Machine-learning estimates, not calculations

Q: What does surrogate HSE06 give for migration of the vanadium interstitial in diamond-cubic C (-1 charge state)?
A: The migration barrier is 2.74 eV.

Q: What does estimated r2SCAN give for C migration by the vacancy mechanism in GaAs (F-43m) (zinc-blende, on As's site, paired with a vacancy of As, charge -1)?
A: The kinetic barrier to long-range diffusion is 2.44 eV.

Task: estimate the estimated r²SCAN result for vanadium interstitial migration in β-Ga2O3 (C2/m, monoclinic) (4+ charge state).
Answer: migration barrier 0.95 eV

Task: estimate the estimated HSE06 result for the +1 state of mobile interstitial Pd in Al2O3 (R-3c) (corundum).
Answer: migration energy 2.02 eV